Surrogate-model predictions

surrogate r2SCAN+rVV10 predicts that the cubic SrHg(110)/L12 VIr₃(110) interface has a work of separation of 3.26 J/m².
surrogate r2SCAN+rVV10 gives the cubic LaZn(111)/perovskite NdGaO₃(110) interface (remark: this method failed a lab check: work of separation) a work of separation of 2.17 J/m².
surrogate r2SCAN+rVV10 gives P21/m ZrTe3(001) on Immm Nb3B4(101) a work of separation of 1.83 J/m².
surrogate r2SCAN+rVV10 predicts that the tetragonal BaMoO₄(001)/cubic LaAlO₃(110) interface has a work of separation of 1.14 J/m².
surrogate r2SCAN+rVV10 gives I-42d CuBSe2(110) on Fd-3m C(100) a work of separation of 3.38 J/m².
surrogate r2SCAN+rVV10 predicts that the hexagonal MoC(101̄1)/orthorhombic Co₂Si(100) interface has a work of separation of 5.14 J/m².
surrogate r2SCAN+rVV10 gives the tetragonal SnO₂(100)/tetragonal PtS(110) interface a work of separation of 1.12 J/m².
surrogate r2SCAN+rVV10 predicts that Sr(111) bonded to N-terminated tungsten carbide-structured TaN(101̄2) (remark: this method has passed no lab check, and failed one on pairs that react) has a work of separation of 2.14 J/m².